Estimates, from a fitted model

For each compound: ML-estimated band gap [eV]; ML-estimated thermal conductivity [W/(m K)]; ML-estimated tensile modulus [gigapascals]
BaLi0.25Na0.75F3 is 9.8 1.9 77
Sr5Cr3O12(O2) is 2.2 2.0 78
NaSm0.8Nd0.2O2 is 5.1 2.5 124
CsK(ZrS4)2 is 2.3 1.1 36.6
Sr2Y2Ni5O10 is 2.2 4.1 180
Sr1.6Ba0.4RuO4 is 0.55 2.8 159
Nb7Cu3O19 is 1.7 2.3 130
CsCdIn0.99Lu0.01Te3 is 1.8 0.50 23.3
LiIn0.9Fe0.1O2 is 3.1 4.6 147
Al0.64In0.13Ga0.161B0.069N [P6_3mc, #186] is 4.2 7.7 270
Sc1.94Al0.06Se3 is 1.5 2.1 81
BaCu2GeTe4 is 0.9 1.0 45.9
In1.9Ga0.1ZnSe4 [Fd-3m, #227] is 1.6 2.1 62
MgZr0.6Hf0.4H12O6F6 [P21/c] is 7.0 1.6 35.8
BaMn0.06Zn1.94P2 is 0.67 2.0 85
Ba2GaRb2Se5 [C2/m] is 2.5 0.75 31.3
Sr2Si5N8 is 4.3 9 245
Rb2LiLa2GdO6 is 5.1 1.5 94
Ca3AsS4Cl is 2.9 1.4 53
Mg1.99Hg0.01GeSe4 is 2.0 1.3 61
CoCu2Si2O7 is 3.0 3.9 129
La2Co2Se2O2.4S0.6 is 1.3 2.0 100
HfS1.85Te0.15 [P-3m1, #164] is 1.3 4.1 62
Ca0.4Mg0.6GeN2 is 3.8 9 189